Surrogate-model predictions

| compound | method | remark | work of separation W_sep [J/m^2] |
|---|---|---|---|
| Cu3Au(111) on Si-ended W5Si3(110) (W5Si3 structure) | estimated r2SCAN+rVV10 | this method has passed no lab check, and failed one on pairs that react | 2.71 |
| ThTe(111) [Pm-3m] grown on CoSi2(111) [Fm-3m] | estimated r2SCAN+rVV10 | - | 2.63 |
| BaSnO3(100) [Pm-3m] grown on ZnAs(001) [Pbca] | estimated r2SCAN+rVV10 | - | 1.2 |
| TiB(001) [Pnma] grown on Ti3InN(100) [Pm-3m] | estimated r2SCAN+rVV10 | - | 6.18 |
| P-3m1 Co2AlSi2(11-20) on Pna21 BiInO3(100) | estimated r2SCAN+rVV10 | this method failed a lab check: work of separation | 1.72 |
| NbRu(101) [P4/mmm] grown on MnAs(10-10) [P63/mmc] | estimated r2SCAN+rVV10 | - | 2.77 |
| Ca(100) [Fm-3m] grown on PrPt2(110) [Fd-3m] | estimated r2SCAN+rVV10 | - | 2.58 |
| TaNi3(010) [Pmmn] grown on SrBi2O4(100) [C2/m] | estimated r2SCAN+rVV10 | this method failed a lab check: work of separation | 1.51 |
| Zr-terminated SrZrO3(101)–Mo(110) interface | estimated r2SCAN+rVV10 | this method failed a lab check: a work of adhesion's change between two substrates | 1.73 |
| Pnma SrCaSn(001) on P4/nmm SnO(001) | estimated r2SCAN+rVV10 | - | 0.47 |
| VIr3(110) [Pm-3m] grown on P(010) [Cmce] | estimated r2SCAN+rVV10 | this method failed a lab check: work of separation | 3.63 |
| FePd(001) [P4/mmm] grown on NaCl(100) [Fm-3m] | estimated r2SCAN+rVV10 | this method failed a lab check: work of separation | 0.89 |